Surrogate-model predictions for materials that may not exist

## monolayer WS2 channel with an a-Si0.7Y0.3O1.59N0.18 dielectric
ML-r²SCAN with hybrid band edges results
remark: a learned potential made the glass; this method failed a lab check
electron barrier: 2.34 eV

## Si channel with an a-Si0.9Mg0.1O1.9 dielectric
ML-r²SCAN with hybrid band edges results
remark: a learned potential made the glass; this method failed a lab check
electron barrier: 2.89 eV

## 4H-SiC channel with an a-Ga2Ge2O7 dielectric
ML-r²SCAN with hybrid band edges results
remark: a learned potential made the glass; this method failed a lab check
electron barrier: -0.53 eV

## GaN channel with an a-Ta0.6Ti0.4O2.3 dielectric
ML-r²SCAN with hybrid band edges results
remark: a learned potential made the glass; this method failed a lab check
electron barrier: 0.97 eV

## Ga2AsSb channel with an a-Al2O3 dielectric
ML-r²SCAN with hybrid band edges results
remark: a learned potential made the glass; this method failed a lab check
electron barrier: 2.62 eV

## GaN channel with an a-B0.6Si0.4O1.7 dielectric
ML-r²SCAN with hybrid band edges results
remark: a learned potential made the glass; this method failed a lab check
electron barrier: 4.54 eV

## monolayer MoSe2 channel with an a-CaMgO2 dielectric
ML-r²SCAN with hybrid band edges results
remark: a learned potential made the glass; this method failed a lab check
electron barrier: 2.81 eV

## SiGe channel with an a-Hf0.8Sr0.2O1.8 dielectric
ML-r²SCAN with hybrid band edges results
remark: a learned potential made the glass; this method failed a lab check
electron barrier: 2.16 eV

## GaAs channel with an a-InTaO4 dielectric
ML-r²SCAN with hybrid band edges results
remark: a learned potential made the glass; this method failed a lab check
electron barrier: 0.47 eV

## 4H-SiC channel with an a-Hf0.6Lu0.4O1.31N0.33 dielectric
ML-r²SCAN with hybrid band edges results
remark: a learned potential made the glass; this method failed a lab check
electron barrier: 0.26 eV

## 4H-SiC channel with an a-Zr0.7Tb0.3O1.85 dielectric
ML-r²SCAN with hybrid band edges results
remark: a learned potential made the glass; this method failed a lab check; 4f levels left out
electron barrier: 0.27 eV

## Ge channel with an a-Hf0.9Be0.1O1.9 dielectric
ML-r²SCAN with hybrid band edges results
remark: a learned potential made the glass; this method failed a lab check
electron barrier: 2.77 eV

## amorphous Ti0.8Al0.2O1.9 on 4H-SiC
ML-r²SCAN with hybrid band edges results
remark: a learned potential made the glass; this method failed a lab check
electron barrier: -0.31 eV

## Si channel with an a-Ga0.7Hf0.3O1.65 dielectric
ML-r²SCAN with hybrid band edges results
remark: a learned potential made the glass; this method failed a lab check
electron barrier: 0.15 eV

## monolayer MoS2 channel with an a-Zr0.9Al0.1O1.95 dielectric
ML-r²SCAN with hybrid band edges results
remark: a learned potential made the glass; this method failed a lab check
electron barrier: 1.90 eV

## GaSb channel with an a-Tb0.9Mg0.1O1.45 dielectric
ML-r²SCAN with hybrid band edges results
remark: a learned potential made the glass; this method failed a lab check; 4f levels left out
electron barrier: 1.99 eV